Q: What does ML-DFT (r2SCAN) give for the Na_U–U_Na double antisite in Na10U3Cu6Sn2S18 (space group Pmn2_1, orthorhombic) (charge: 0)?
A: The energy to exchange two nearby atoms is 1.28 eV.

Q: What does ML-HSEsol give for SrAl2As2 (space group P2/m)?
A: The static permittivity is 13.8.

Q: What does ML-DFT (r2SCAN) give for the Sr2InTaO6 (0 0 1) surface (space group Pmma, orthorhombic)?
A: The surface energy is 1.21 J/m².

Task: estimate the ML-DFT (r2SCAN) result for Li3Ca2NpS6 (space group C2/m, monoclinic).
Answer: energy of formation -1.83 eV per atom

Q: What does ML-r²SCAN+rVV10 give for Y4CS3 (space group R-3m, rhombohedral)?
A: The shear modulus is 69 GPa.

Task: estimate the ML-r²SCAN+rVV10 result for ScAl13As14 (space group R3, rhombohedral).
Answer: shear modulus 37.9 GPa

Q: What does ML-r²SCAN+rVV10 give for V_Ta^{0} in Rb6TaW2Au3S12 (space group Aea2, orthorhombic) (at the Ta-rich extreme)?
A: The defect formation energy is 5.57 eV.

Task: estimate the ML-r²SCAN+rVV10 with HSE06 band edges result for F-43m CdS(110) on F-43m ScNiSb(100).
Answer: valence offset (film less substrate) -2.02 eV

Q: What does ML-DFT (r2SCAN) give for CaNi2Si3 (space group C2/m)?
A: The predicted band gap is 0.00 eV.

Q: What does ML-r²SCAN+rVV10 with HSE06 band edges give for cubic GaSb (110)/tetragonal SrS2 (112)?
A: The valence offset (film less substrate) is 1.05 eV.

Task: estimate the ML model of a dielectric-dependent hybrid+SOC result for SrTiO3/SrZrxSn1−xO3 (x = 0.75) grown on LaAl0.5Ga0.5O3(001) (remark: this method failed a lab check).
Answer: electron barrier from the first layer into the second 2.14 eV

Task: estimate the ML-r²SCAN+rVV10 result for a Mg (0001) contact to 1L PbI2.
Answer: unrelaxed work of separation 0.19 J/m²

Task: estimate the ML-r²SCAN with HSE06 band edges result for Al on Ti's site in Bi4Ti3O12 (space group Pc) (remark: further charges may be stable).
Answer: transition level above valence band (0/-1) 0.60 eV

Task: estimate the ML-r²SCAN+rVV10 result for orthorhombic ZrSi (010)/half-Heusler ThNiSn (100) (remark: this method failed a lab check).
Answer: work of separation 2.46 J/m²

Q: What does ML-DFT (r2SCAN) give for NaSrSiO3(OH) (space group P2_1, monoclinic)?
A: The mean electron mass is 0.47 electron masses.

Task: estimate the ML-DFT (r2SCAN) result for Sc2PdHf (space group I41md).
Answer: shear modulus 41.1 GPa